Machine-learning estimates for materials that may not exist

| Compound | Symmetry | System | Theory | Remark | Result |
|---|---|---|---|---|---|
| SnZnNiF<sub>6</sub> | P312, no. 149 | - | ML-HSE06 hybrid DFT | - | index of refraction (n) 1.644 |
| KLaO<sub>2</sub> | P6<sub>3</sub>/mmc, no. 194 | H interstitial, growth conditions giving the lowest defect formation energy | ML-r²SCAN with HSE06 band edges | further charges may be stable | ΔE<sub>f</sub>(q = -1) with the Fermi energy at the VBM 5.04 eV |
| Y<sub>2</sub>GeO<sub>4</sub> | Fddd, no. 70 | - | ML-r²SCAN+U | - | atomic volume 14.9 A^3/atom |
| BiCuBaF<sub>6</sub> | C2, no. 5 | - | ML-r²SCAN shifted to the HSE06 gap | - | absorption coefficient at 589 nm from direct transitions 0.0 per μm |